Surrogate-model predictions

Compound; Case; Method; Binding energy (isolated defects minus complex) for neutral defects [eV]
ferroelectric orthorhombic hafnium dioxide; Nb_Hf-Ti_Hf; estimated HSE06; 0.4